Approximate values from a learned model for real and hypothetical materials (not first-principles results):

TiSn2 (Fddd); ML-DFT-r2SCAN; estimated E_gap: 0.00 eV